These calculated values have been blurred a little, so none is exact

formula  space group  system  functional  remark  result
monoclinic zirconium(IV) oxide  -  pair made of Mg substituting for Zr and Y substituting for Zr  approximate HSE06 hybrid DFT  -  charge-state transition level (-1/-3) under the CBM 3.66 eV
corundum (aluminum(III) oxide)  -  pair made of C substituting for Al and Si substituting for Al  approximate HSE06 hybrid DFT  C_Al–Si_Al(-2) has rearranged away from the named sites; the host may rearrange around C_Al–Si_Al(-2); C_Al–Si_Al(-3) has rearranged away from the named sites; the host may rearrange around C_Al–Si_Al(-3)  charge-state transition level (-2/-3) under the CBM 2.41 eV
β-Ga2O3  C2/m  Zr on Ga's site next to interstitial H  approximate HSE06 hybrid DFT  -  charge-state transition level (+2/0) under the CBM 0.5 eV
tungstenite (tungsten(IV) sulfide)  P6_3/mmc  Ti substituting for W  approximate HSE06 hybrid DFT  -  charge-state transition level (0/-1) under the CBM 1.64 eV